Properties predicted by machine learning for real and hypothetical materials

When the TlFeSe3(011) surface [Pnma] is calculated with ML-r2SCAN+rVV10, the ionization energy is 5.0 eV. We ran ML-DD-RSH-CAM on N on O's site in C6H5K2NaO7 [P-1] (remark: further charges may be stable) and found that its acceptor ionization energy (0/-) is 5.6 eV. We ran ML-r2SCAN+rVV10 on the SiGeI2Br6(210) surface [Pnma] and found that its ionization energy is 6.8 eV. When Ca2MgCd5 [I4/mmm] is calculated with ML-r2SCAN, the predicted band gap is 0.0 eV. When a P dopant on a C site in silicon carbide (SiC) [P63mc] is calculated with ML-DD-RSH-CAM (remark: further charges may be stable), the (+/0) donor level above the valence band is 3.2 eV. When a Ca-on-Lu antisite defect in double perovskite Ca2LuNbO6 (Δμ at the growth limit of lowest defect ΔHf) is calculated with ML-r2SCAN with HSE06 band edges (remark: further charges may be stable), the defect formation energy at mid-gap is -0.1 eV. We ran ML-r2SCAN on the SiO2/Bi3W interface (remark: a learned potential made the glass; this method failed a lab check) and found that its effective work function is 4.0 eV. We ran ML-r2SCAN+rVV10 with HSE06 band edges on orthorhombic BiInO3(100) on a cubic ScF3(110) substrate and found that its barrier height for holes going from BiInO3 to ScF3 is 3.4 eV.